## SnTiZrC in P-3m1
ML-r2SCAN results
plasma frequency: 4.2 eV

## Au₅Ni₂Be₄ in P2/m
ML-r2SCAN results
plasma frequency: 5.4 eV

## ZnAg₄Sr₂As₃ in P-4m2
ML-r2SCAN results
plasma frequency: 3.3 eV

## Sr₅Pd₄Si in C2/m
ML-r2SCAN results
plasma frequency: 2.5 eV

## PdNb₂Te₆ in C2/m
ML-r²SCAN+rVV10 results
plasma frequency: 2.0 eV

## Ga₃La₂ in C2/c
ML-r²SCAN+rVV10 results
plasma frequency: 2.3 eV

## Ni₂MoNb in P4/mmm
ML-r2SCAN results
plasma frequency: 5.9 eV

## Au₃Ag₂Ni₃Ga₈Sm₄ in P-4m2
ML-r2SCAN results
plasma frequency: 4.5 eV

## InZrHf₂P in P4/mmm
ML-r2SCAN results
plasma frequency: 2.9 eV

## GaMgTi in Cmmm
ML-r2SCAN results
plasma frequency: 3.4 eV

## ScVCu3 in Cmcm
ML-r2SCAN results
plasma frequency: 2.5 eV

## Ga₄Pd₂Sc₃ in C2/m
ML-r2SCAN results
plasma frequency: 3.3 eV

## TiScCN in P4/mmm
ML-r2SCAN results
plasma frequency: 3.0 eV

## Zr₁₂CuGeAs₂Pt₂ in I422
ML-r2SCAN results
plasma frequency: 2.4 eV

## Mg2Si2NiPd in I4/mmm
ML-r2SCAN results
plasma frequency: 5.4 eV

## Zr₄Sc₃La in Pm
ML-r2SCAN results
plasma frequency: 2.3 eV